Estimated by a model fitted to DFT

Ge, defect pair of interstitial Mn and substitutional Bi / ML-predicted HSE06 hybrid DFT / binding energy of the complex for E_F at the CBM (isolated defects minus complex) 0.25 eV
m-HfO2, defect pair of interstitial N and an In-on-Hf substitution / ML-HSE06 hybrid DFT / binding energy of the complex for In_Hf⁻¹ + N_i⁻³ ⇌ (In_Hf-N_i)⁻⁴ (isolated defects minus complex) -0.42 eV
monoclinic ZrO2 (space group P21/c), defect pair of interstitial N and a Ca-on-Zr substitution / ML-estimated HSE06 hybrid DFT / binding energy of the complex for Ca_Zr⁻² + N_i⁺¹ ⇌ (Ca_Zr-N_i)⁻¹ (isolated defects minus complex) 1.03 eV
2H-MoS2, defect pair of a P-on-S substitution and a Mg-on-Mo substitution / ML-predicted HSE06 hybrid DFT / binding energy of the complex for E_F at the CBM (isolated defects minus complex) -1.16 eV